Estimated by a model fitted to DFT

Calculations on Ru on C's site next to interstitial H in 4H-SiC (P63mc) with ML-estimated HSE06 hybrid DFT yield a pairing energy (positive means attraction) for neutral defects of 2.59 eV.